Approximate values from a learned model for materials that may not exist.

[ML-r2SCAN] interface between Ca2N and β-Ga2O3(-201): interface energy per unit area = -3.81 J m⁻²
[ML-r2SCAN] interface between AuIn2 and AlN(000-1): interface energy per unit area = 1.95 J m⁻²